Estimated by a model fitted to DFT

ML-HSE06 gives Hf on In's site next to Na on Ga's site in crystalline InGaZnO4, with Ga and Zn ordered in rows a complex binding energy for total charge 0 of 0.54 eV.